Surrogate-model predictions

TiRu(100) on HfPdSn(100)
functional: estimated r²SCAN+rVV10
remark: this method failed a lab check: work of separation
work of interfacial separation: 4.84 J m-2